Machine-learning estimates, not calculations

Within ML-predicted r2SCAN+rVV10, Pm-3m VTc(110) on Immm K2PtS2(001) (remark: this method failed a lab check: work of separation) is found to have an ideal work of separation of 0.48 J/m^2. anosovite-type Ta$_{3}$N$_{5}$(001) with a trigonal SrSb$_{2}$O$_{6}$(10-11) overlayer was studied in ML-predicted r2SCAN+rVV10, where its ideal work of separation equals 2.26 J/m^2. I4/mcm Fe2B(001) on P4132 Ta3Al2C(100) was studied in ML-predicted r2SCAN+rVV10, where its ideal work of separation equals 4.45 J/m^2. Within ML-predicted r2SCAN+rVV10, R-3m As(0001) on C2/m TaSb2(10-1) is found to have an ideal work of separation of 0.44 J/m^2. R-3m KNdTe2(10-11) on P-3m1 Mg3Sb2(01-11) was studied in ML-predicted r2SCAN+rVV10, where its ideal work of separation equals 0.68 J/m^2. cubic NiAl(111) with a tetragonal BaNb$_{7}$O$_{9}$(001) overlayer was studied in ML-predicted r2SCAN+rVV10, where its ideal work of separation equals 1.49 J/m^2. Within ML-predicted r2SCAN+rVV10, orthorhombic Ba$_{5}$Sb$_{4}$(100) with a body-centered cubic W(100) overlayer (remark: this method failed a lab check: work of separation) is found to have an ideal work of separation of 2.22 J/m^2. tetragonal SmSF(001) with a cubic Nb$_{3}$Sn(100) overlayer was studied in ML-predicted r2SCAN+rVV10 (remark: this method failed a lab check: work of separation), where its ideal work of separation equals 2.08 J/m^2. TiSi$_{2}$(001) [Cmcm] with a hexagonal Ru(10-10) overlayer was studied in ML-predicted r2SCAN+rVV10, where its ideal work of separation equals 5.1 J/m^2. monoclinic MoTe$_{2}$(001) with an A15 Nb$_{3}$Au(111) overlayer was studied in ML-predicted r2SCAN+rVV10, where its ideal work of separation equals 1.98 J/m^2. Cu3Au-type NbIr$_{3}$(111) with a cubic SrHg(110) overlayer was studied in ML-predicted r2SCAN+rVV10, where its ideal work of separation equals 2.66 J/m^2. orthorhombic OsP$_{2}$(001) with a hexagonal Sc$_{5}$Ge$_{3}$(10-10) overlayer was studied in ML-predicted r2SCAN+rVV10 (remark: this method failed a lab check: work of separation), where its ideal work of separation equals 3.61 J/m^2. cubic Laves phase MgCu$_{2}$(111) with a cubic LaSe(100) overlayer was studied in ML-predicted r2SCAN+rVV10, where its ideal work of separation equals 1.7 J/m^2. trigonal ZrSe$_{2}$(0001) with a tetragonal BaHI(001) overlayer was studied in ML-predicted r2SCAN+rVV10, where its ideal work of separation equals 0.2 J/m^2. B2 SmRh(111) with a monoclinic MoO$_{2}$(010) overlayer was studied in ML-predicted r2SCAN+rVV10, where its ideal work of separation equals 2.59 J/m^2. Fm-3m RbI(110) on R-3m RbDyO2(10-14) was studied in ML-predicted r2SCAN+rVV10, where its ideal work of separation equals 0.35 J/m^2.